{"formula": "CsPbGe2O4Cl", "sg": "P-3m1", "xc": "ML-DFT-r2SCAN", "net magnetization [μB per atom]": 0.000}
{"formula": "Sr₂CuF₆", "sg": "I4/mmm, tetragonal", "xc": "ML-DFT-r2SCAN", "net magnetization [μB per atom]": 0.001}
{"formula": "Tl₂SnTi₂S₆", "sg": "P3̄, trigonal", "xc": "ML-r2SCAN+rVV10", "net magnetization [μB per atom]": 0.000}
{"formula": "Ca8Zn3Ga4Cu", "sg": "Pmc21", "xc": "ML-DFT-r2SCAN", "net magnetization [μB per atom]": 0.001}